Ga2CaPt4Mg [R-3m, No. 166] / ML-r²SCAN / energy of the lowest plasmon mode 14 eV
InNi2MgTi [I-4m2, No. 119] / ML-r²SCAN / energy of the lowest plasmon mode 14 eV
Ir7Rh3 [C2/m, No. 12] / ML-r²SCAN / energy of the lowest plasmon mode 11 eV
Pt2AuAlLa2 [Ibam, No. 72] / ML-r²SCAN / energy of the lowest plasmon mode 12 eV
Gd3GeSe2 [P4/mmm] / ML-r2SCAN+rVV10 / energy of the lowest plasmon mode 16 eV
CuRh4Sc3 [R-3m, No. 166] / ML-r²SCAN / energy of the lowest plasmon mode 11 eV
ordered SrMg0.5Zn0.5Ag [Ibam, No. 72] / ML-r²SCAN / energy of the lowest plasmon mode 8 eV
Bi3GeTe2 [C2/m] / ML-r2SCAN+rVV10 / energy of the lowest plasmon mode 13 eV
Au5RhSc4Ho2 [Cmmm, No. 65] / ML-r²SCAN / energy of the lowest plasmon mode 12 eV
Co8NiTePd2Pt2Rh2 [P4/mmm] / ML-r²SCAN / energy of the lowest plasmon mode 17 eV
Mn2CrB4 [Immm, No. 71] / ML-r²SCAN / energy of the lowest plasmon mode 23 eV
Al2CoLa5 [Pbam, No. 55] / ML-r²SCAN / energy of the lowest plasmon mode 11 eV
TaRh6In [P4/mmm] / ML-r²SCAN / energy of the lowest plasmon mode 17 eV
Ca2Au3ScAl4 [P-4m2] / ML-r²SCAN / energy of the lowest plasmon mode 13 eV
primitive tetragonal Rh4ErB4 / ML-r²SCAN / energy of the lowest plasmon mode 20 eV
Zn9Au2Ca [I41/amd, No. 141] / ML-r²SCAN / energy of the lowest plasmon mode 11 eV
Rh2Mg3 [R3m, No. 160] / ML-r²SCAN / energy of the lowest plasmon mode 12 eV
HfMn2C2 [P-3m1] / ML-r²SCAN / energy of the lowest plasmon mode 18 eV
Ti5Zr2ZnB2 [P4/mbm, No. 127] / ML-r²SCAN / energy of the lowest plasmon mode 17 eV
MgNb2Ru3 [P4/mmm] / ML-r²SCAN / energy of the lowest plasmon mode 13 eV
Pd4Mg [Immm, No. 71] / ML-r²SCAN / energy of the lowest plasmon mode 9 eV
Sc4Pd2SbAs [P2/m] / ML-r2SCAN+rVV10 / energy of the lowest plasmon mode 14 eV
Ga2Ti2Ce3N2 [R3m, No. 160] / ML-r²SCAN / energy of the lowest plasmon mode 14 eV
ScZr3Sb2 [I4mm] / ML-r²SCAN / energy of the lowest plasmon mode 17 eV
Ga5SnHf [P4/mmm, No. 123] / ML-r²SCAN / energy of the lowest plasmon mode 14 eV
Ba4CsSn3O12 [Im-3m] / ML-r²SCAN / energy of the lowest plasmon mode 1 eV
IrMg2 [I4/mcm, No. 140] / ML-r²SCAN / energy of the lowest plasmon mode 12 eV
In4PtNi [I4/mcm, No. 140] / ML-r²SCAN / energy of the lowest plasmon mode 12 eV
ZnPdCoTi [I-4m2, No. 119] / ML-r²SCAN / energy of the lowest plasmon mode 13 eV
ordered CaScAl1.2Ga0.8 [Imm2, No. 44] / ML-r²SCAN / energy of the lowest plasmon mode 13 eV
AlZn2Pd [Cmcm, No. 63] / ML-r²SCAN / energy of the lowest plasmon mode 15 eV
Zn4IrY [P-6m2, No. 187] / ML-r²SCAN / energy of the lowest plasmon mode 14 eV